Compound, Space group, Functional, Estimated VBM–CBM gap [eV]
rhombohedral KNiF6, #148, ML-DFT (r2SCAN), 0.77